# ML estimates for possibly hypothetical materials (not first-principles results)

ML-DFT (r2SCAN) gives La2Cu4Zn3In (space group P-4m2) an interband ε2 (0.75 eV) of 63.

ML-DFT (r2SCAN) gives La2Be2IrPd2Ru4 (space group Fmmm) an interband ε2 (0.75 eV) of 58.

ML-DFT (r2SCAN) gives La2RhAg (space group P21/m) an interband ε2 (0.75 eV) of 36.2.

ML-r2SCAN+rVV10 gives Ni4Sc2Bi3O2 (space group R-3m) an interband ε2 (0.75 eV) of 25.3.

ML-DFT (r2SCAN) gives Hf3Pd2Zn (space group P-3m1) an interband ε2 (0.75 eV) of 60.

ML-DFT (r2SCAN) gives Ti3Mn3AlRu5 (space group C2/m) an interband ε2 (0.75 eV) of 39.1.

ML-DFT (r2SCAN) gives dinickel germanide (space group P-1) an interband ε2 (0.75 eV) of 47.0.

ML-DFT (r2SCAN) predicts that Ca5Ru2Zn (space group Pbam) has an interband ε2 (0.75 eV) of 35.1.